Predictions of a model fitted to DFT for real and hypothetical materials (not simulated directly):

formula, space group, case, theory, remark, result
Ca3Co gate on amorphous HfO2, -, -, ML-r²SCAN, a learned potential made the glass; this method failed a lab check, metal gate effective work function 3.2 eV
TiOs in contact with InP(001), -, -, ML-r2SCAN with HSE06 band edges, this method failed a lab check, n-type SBH 0.3 eV
ordered GeTe0.75S0.25, #160, "Ge–Te antisite pair, charge: 0", ML-r2SCAN+rVV10, -, E_f (close antisite pair) 1.1 eV
junction between In0.5Ga0.5P0.9375Sb0.0625 and In0.4375Ga0.5625As0.4375P0.5625 grown on GaAs(001), -, -, ML-HSE06 with spin–orbit coupling, this method failed a lab check, conduction-band edge of the second layer above that of the first layer -0.1 eV